Estimates, from a fitted model

ML-estimated band gap [eV]
WO₁.₃₆Se₀.₆₄: 1.4
V₄As₂Pb₃O₁₆ (space group P4₁2₁2): 2.5
NaF2: 3.4
KEuH3: 2.0
CaH₄C₄N₆: 4.3
Mn(PS₂)₂: 2.4
Y₃CuSnS₇: 2.2
Ba₂Ag₀.₆Li₀.₄OsO₆: 0.59